Bi<sub>2</sub>CaSiO<sub>6</sub> (Cmc2<sub>1</sub>); ML-r2SCAN+rVV10; m<sub>e</sub>*: 0.67 m₀
C4F12Cl4S2Zr (Cc); ML-r2SCAN+rVV10; m<sub>e</sub>*: 20.1 m₀